ML-r2SCAN gives orthorhombic H3AsO3 (space group Pna21) a r2SCAN gap without the coupling of 5.39 eV.